Machine-learning estimates, not calculations

| Compound | Method | Remark | Work of separation [J/m²] |
|---|---|---|---|
| Fm-3m Pd(100) on R-3m LaCuO2(01-12) | ML-r²SCAN+rVV10 | this method failed a lab check: work of separation | 1.4 |
| Pm-3m YPt3(100) on P-3m1 La2O3(0001) | ML-r²SCAN+rVV10 | this method failed a lab check: work of separation | 1.3 |
| rutile IrO$_{2}$(100) grown on marcasite-type OsSb$_{2}$(010) | ML-r²SCAN+rVV10 | this method failed a lab check: work of separation | 2.2 |
| I-4 Ni3P(100) on Im-3m W(100) | ML-r²SCAN+rVV10 | - | 5.6 |